{"formula": "monolayer BiOBr on 1T-TaS2", "xc": "ML-r2SCAN+rVV10", "unrelaxed work of separation [J/m²]": 0.2}